Surrogate-model predictions for known or invented materials (not first-principles results)

When C11H12N4 (space group P-1) is calculated with ML-r2SCAN+rVV10, the bulk modulus B0 is 12.2 GPa.